All results below come from a machine-learned surrogate that estimates what the named method would give; none is a calculation or measurement. Some random noise has been added.

Applied to the Pt_Ge substitutional defect next to Ru at an interstitial site in SiGe, ordered as zinc blende (the real alloy is random), surrogate HSE06 gives the pairing energy (isolated neutral defects minus neutral pair, positive if bound) as 1.5 eV.
For the N3AlV cluster in germanium, surrogate HSE06 gives the total association energy (energy released when the vacancy and all dopants come together, all species neutral) as 5.5 eV.
Going by surrogate HSE06, the pair stabilization energy (energy saved by combining two neutral defects into a neutral complex) for a substitutional Zn atom adjacent to C occupying one Ge site in germanium should be 0.49 eV.
Entry for Ta on the Ge sublattice next to substitutional Sn in germanium: surrogate HSE06 complex binding energy (sum of the two neutral formation energies minus that of the neutral pair) = about 0.1 eV.
In the case of the nearest-neighbour configuration of the O-on-Si substitution and a single Pt interstitial in SiGe, ordered as zinc blende (the real alloy is random), the pair stabilization energy (energy saved by combining two neutral defects into a neutral complex) from surrogate HSE06 is about 2.1 eV.
In surrogate HSE06, the binding energy (separated minus paired, all defects neutral) associated with a single Ni atom replacing Si and the H-on-Si substitution side by side in silicon is 1.9 eV.
Going by surrogate HSE06, the binding energy (cost of moving the two defects far apart, all species neutral) for a complex of Cl substituting for Ge and the P_Ge substitutional defect at nearest-neighbour separation in Ge (Fd-3m) should be about 1.15 eV.
For Se on the Si sublattice and substitutional Cu on the Ge site in adjacent positions in the SiGe lattice, we find the surrogate HSE06 binding energy (energy released when two neutral defects form a neutral pair) to be 2.31 eV.
The surrogate HSE06 functional places the full dissociation energy (cost of separating the cluster into a vacancy and individual dopants, all neutral) for a monovacancy with one Zn and three N substituted in its first shell in germanium at 5.8 eV.
With the surrogate HSE06 functional, the pair binding energy for an extra Cr atom between lattice sites and Br on the Si sublattice side by side in SiGe, ordered as zinc blende (the real alloy is random) (remark: all defects neutral) works out to 1.70 eV.
Here the interstitial trapping energy (energy before capture minus energy after, neutral charge states throughout) for the Li interstitial bound to a vacancy decorated with two Zn on adjacent substitutional sites in Ge (Fd-3m) is given by surrogate HSE06 as about 1.5 eV.
Based on surrogate HSE06, the binding energy for a single Re atom replacing Si directly beside a substitutional Pd atom in Si (Fd-3m) (remark: all defects neutral) is estimated at 0.29 eV.
Density functional theory with surrogate HSE06 puts the defect binding energy (pair and separate parts all uncharged, positive means bound) for a single Be atom replacing Ge and a single C atom replacing Ge on neighbouring sites in SiGe at 0.1 eV.
The surrogate HSE06 binding energy (drop in energy from two distant neutral defects to one neutral pair) for a single N interstitial and interstitial Ru side by side in SiGe, ordered as zinc blende (the real alloy is random) is about 1.70 eV.
For a system consisting of an extra Ag atom between lattice sites held at the CV complex in germanium, the surrogate HSE06 trapping energy (energy released when the neutral cluster binds one more neutral interstitial) is 4.24 eV.
Density functional theory with surrogate HSE06 puts the pair stabilization energy (energy saved by combining two neutral defects into a neutral complex) for the Ta_i defect adjacent to the Pd-on-Si substitution in SiGe (F-43m) at about 2.2 eV.
Surrogate HSE06 | Ge (Fd-3m) containing a single Mo interstitial attached to a single Te4V defect | attachment energy (one extra neutral interstitial joining a neutral cluster, positive if bound) | about 0.9 eV
With the surrogate HSE06 functional, the binding energy (energy released when two neutral defects form a neutral pair) for an extra Au atom between lattice sites in the first coordination shell of an interstitial Ta atom in SiGe, ordered as zinc blende (the real alloy is random) works out to about 1.21 eV.
